# Surrogate-model predictions

crystal; symmetry; method; intraband plasma frequency [eV]
La2Mg4CoRh; Amm2, orthorhombic; ML-DFT-r2SCAN; 2.45